Surrogate-model predictions

We ran surrogate r²SCAN+rVV10 on Fd3̄m ZrW₂(110) on top of P6/mmm niobium diboride (101̄1) and found that its ideal work of separation is 4.5 J m⁻².

We ran surrogate r²SCAN+rVV10 on P6₃/mmc lanthanum(0001) on top of R3̄m HgIn(112̄0) and found that its ideal work of separation is 2.15 J m⁻².

When I4₁/amd tin(100) on top of C2/m niobium ditelluride (201̄) is calculated with surrogate r²SCAN+rVV10, the ideal work of separation is 0.52 J m⁻².

When P2₁/c tantalum oxynitride (100) on top of Ima2 dicalcium aluminate (010) is calculated with surrogate r²SCAN+rVV10, the ideal work of separation is 1.9 J m⁻².

When P6̄m2 tungsten carbide (101̄1) on top of P4₂/mnm iridium oxide (100) is calculated with surrogate r²SCAN+rVV10, the ideal work of separation is 4.16 J m⁻².

We ran surrogate r²SCAN+rVV10 on Fdd2 Y₃Ge₅(011) on top of Pm3̄m TaIr₃(100) and found that its ideal work of separation is 4.54 J m⁻².

When P63/mmc Zn(10-10) on Cmcm BaZnOS(110) is calculated with surrogate r²SCAN+rVV10 (remark: this method failed a lab check: work of separation), the ideal work of separation is 1.06 J m⁻².

We ran surrogate r²SCAN+rVV10 on Pm-3m ZrRu(110) on P6/mmm YB2(11-20) and found that its ideal work of separation is 3.11 J m⁻².

We ran surrogate r²SCAN+rVV10 on Aem2 Ta₃S₂(010) on top of Cmcm nickel monoboride (010) and found that its ideal work of separation is 0.74 J m⁻².

We ran surrogate r²SCAN+rVV10 on P6₃/mmc vanadium phosphide (101̄0) on top of P3̄m1 silicon ditelluride (0001) and found that its ideal work of separation is 0.89 J m⁻².

We ran surrogate r²SCAN+rVV10 on Pm3̄m trinickel silicide (111) on top of P3̄m1 CaMg₂Sb₂(0001) (remark: this method failed a lab check: work of separation) and found that its ideal work of separation is 1.81 J m⁻².

When Pm3̄m CuAu₃(111) on top of R3̄m bismuth(011̄2) is calculated with surrogate r²SCAN+rVV10, the ideal work of separation is 1.31 J m⁻².